ML estimates for real and hypothetical materials (not calculations)

ML-HSE06 run on tetragonal KPaO2Te in P4mm, tetragonal finished: predicted smallest direct gap = 2.34 eV
ML-r2SCAN run on orthorhombic SnGa2S4 in Cccm, orthorhombic finished: crystallographic density D_x = 4.02 g/cc
ML-r2SCAN run on orthorhombic cesium metatantalate in Pbcm, orthorhombic finished: phonon free energy F_ph(1000 K) = -320 meV/atom
ML-r2SCAN run on Mn5In3HfTa3O18 in C2/m finished: magnetic moment per atom = 0.000 μB/atom